Output of a DFT surrogate.

Q: What does ML-DFT-r2SCAN give for the Ba-Zn-In-Al compound Ba$_2$Zn$_3$In$_4$Al in R-3c?
A: The ε$_1$ at 633 nm is -2.5.

Q: What does ML-r2SCAN+rVV10 give for the Ca-Y-Co compound CaYCo in R-3m?
A: The ε$_1$ at 633 nm is -2.4.

Task: estimate the ML-DFT-r2SCAN result for CoRhSi (cobalt rhodium silicide) in Cmcm.
Answer: ε$_1$ at 633 nm 0.4

Q: What does ML-DFT-r2SCAN give for the Ag-Cu-Rh compound AgCu$_7$Rh$_4$ in P-3m1?
A: The ε$_1$ at 633 nm is -13.1.

Task: estimate the ML-DFT-r2SCAN result for AsCFe$_2$ in R-3m.
Answer: ε$_1$ at 633 nm 2.0

Q: What does ML-r2SCAN+rVV10 give for CaNi$_2$Si$_2$ (calcium nickel silicide) in I4/mmm?
A: The ε$_1$ at 633 nm is -4.6.

Task: estimate the ML-DFT-r2SCAN result for Ag$_3$Ca$_2$O in Cm.
Answer: ε$_1$ at 633 nm -4.5

Task: estimate the ML-DFT-r2SCAN result for Al18Zn6Cu3NiPt20 in C2.
Answer: ε$_1$ at 633 nm -7.3

Task: estimate the ML-DFT-r2SCAN result for CoFeIn in Pmmm.
Answer: ε$_1$ at 633 nm -2.0

Q: What does ML-DFT-r2SCAN give for the Hf-Cd-Al compound Hf$_2$Cd$_3$Al$_3$ in Pmmm?
A: The ε$_1$ at 633 nm is 8.7.

Task: estimate the ML-DFT-r2SCAN result for Ta2Ti3NbFe3 in I-4.
Answer: ε$_1$ at 633 nm 1.7

Q: What does ML-DFT-r2SCAN give for Nb8Al in P21/c?
A: The ε$_1$ at 633 nm is -9.6.

Q: What does ML-DFT-r2SCAN give for Pd4BiAl5 in P4/mmm?
A: The ε$_1$ at 633 nm is -10.6.

Q: What does ML-DFT-r2SCAN give for InTiPd in P4/nmm?
A: The ε$_1$ at 633 nm is -4.3.

Task: estimate the ML-DFT-r2SCAN result for Ti4PdAg in P4/mmm.
Answer: ε$_1$ at 633 nm -4.0

Task: estimate the ML-DFT-r2SCAN result for the Ba-Rh-Au-Ga compound Ba$_2$Rh$_3$AuGa$_4$ in P-4m2.
Answer: ε$_1$ at 633 nm -6.1